Values estimated by a neural network for real and hypothetical materials (not first-principles results)

Task: estimate the ML-r2SCAN meta-GGA result for amorphous In71Si29 oxide (remark: a learned potential made the glass).
Answer: static k value 12.3

Q: What does ML-r2SCAN meta-GGA give for GaN (0001) covered by LaPt$_{5}$?
A: The specific interface energy γ$_{i}$ is 0.97 J/m^2.